# Values estimated by a neural network for possibly hypothetical materials (not simulated directly)

Within ML-r2SCAN+rVV10, the (10-3) surface of C14H14BrNO (space group P-1) is found to have an E_surf of 0.11 J/m2.
The (101) surface plane of tetragonal TiAg3Hg2 (space group I4/mmm, no. 139) was studied in ML-r2SCAN+rVV10, where its E_surf equals 1.18 J/m2.
The (10-17) surface plane of rhombohedral Mg2InIrO6 (space group R3, no. 146) was studied in ML-r2SCAN meta-GGA, where its E_surf equals 1.37 J/m2.
Within ML-DFT (PBEsol), the (001) surface plane of tetragonal titanium aluminide (space group P4/mmm, no. 123) is found to have an E_surf of 2.39 J/m2.